{"compound": "Pt2TiMg", "space_group": "P4/mmm", "method": "ML-r2SCAN meta-GGA", "stiffness coefficient c12 [GPa]": 80}